ML estimates for real and hypothetical materials (not first-principles results):

ML-r2SCAN meta-GGA run on Sr3PaO6 (P21/c) finished: Poisson ratio = 0.318
ML-r2SCAN meta-GGA run on Zn12Al17 (I-43m) finished: Poisson ratio = 0.374
ML-r2SCAN meta-GGA run on MgRhAg2 (P4/mmm) finished: Poisson ratio = 0.336
ML-r2SCAN+rVV10 run on Sm6RuPd (C2/m) finished: Poisson ratio = 0.312